Estimated by a model fitted to DFT

Task: estimate the ML-r2SCAN+rVV10 result for rhombohedral Al2O3(11-23) on a BiOF(001) substrate.
Answer: work of separation 1.14 J/m^2

Task: estimate the ML-r2SCAN+rVV10 result for Zr(0001) on a Pd-terminated PdCoO2(0001) (delafossite type) substrate (remark: this method has passed no lab check, and failed one on pairs that react).
Answer: work of separation 5.9 J/m^2

Task: estimate the ML-r2SCAN+rVV10 result for Cu6Sn5(100) on an InP(110) substrate (remark: this method failed a lab check: work of separation).
Answer: work of separation 1.3 J/m^2

Q: What does ML-r2SCAN+rVV10 give for Ta4AlC3(0001) on a ZrGe(010) substrate?
A: The work of separation is 3.7 J/m^2.

Q: What does ML-r2SCAN+rVV10 give for PrB6(111) on a B6P(0001) substrate (remark: this method failed a lab check: work of separation)?
A: The work of separation is 3 J/m^2.

Q: What does ML-r2SCAN+rVV10 give for Ni(001) on a Ta2Si(112) (CuAl2 type) substrate (remark: this method has passed no lab check, and failed one on pairs that react)?
A: The work of separation is 4.79 J/m^2.

Q: What does ML-r2SCAN+rVV10 give for InSe(0001) [P63/mmc] on a Ba2ZnN2(110) substrate?
A: The work of separation is 0.45 J/m^2.

Task: estimate the ML-r2SCAN+rVV10 result for Sn(100) on a Rh2S3(100) substrate (remark: this method failed a lab check: work of separation).
Answer: work of separation 1.32 J/m^2

Task: estimate the ML-r2SCAN+rVV10 result for CuBSe2(101) on a TbVO4(100) substrate.
Answer: work of separation 0.63 J/m^2

Q: What does ML-r2SCAN+rVV10 give for HfSi2(010) on a PdGe(011) substrate?
A: The work of separation is 2.79 J/m^2.

Q: What does ML-r2SCAN+rVV10 give for KZnF3(100) on a Li3N(11-20) substrate?
A: The work of separation is 1.87 J/m^2.

Task: estimate the ML-r2SCAN+rVV10 result for Cmc21 MoP2(010) on I4/mcm SrS2(001) (remark: this method failed a lab check: work of separation).
Answer: work of separation 1.15 J/m^2